Learned estimates of DFT results (not first-principles results):

Ca3V6Ga2Fe2O24 (P-1) by ML-r²SCANh (remark: without LO-TO splitting) => highest zone-center phonon 989 cm-1
Al2Cs4Nb4O25Ti5 (P-1) by ML-r²SCAN (remark: without LO-TO splitting) => highest zone-center phonon 988 cm-1
CsGaH8N4 (P4/n) by ML-r²SCAN+rVV10 (remark: without LO-TO splitting) => highest zone-center phonon 3655 cm-1
Ba2SbPH14 (C2/c) by ML-r²SCAN (remark: without LO-TO splitting) => highest zone-center phonon 2556 cm-1